ML estimates for known or invented materials (not first-principles results)

When CoVO₄(112) [Cmcm] is calculated with ML-r2SCAN, the surface formation energy is 1.03 J/m2.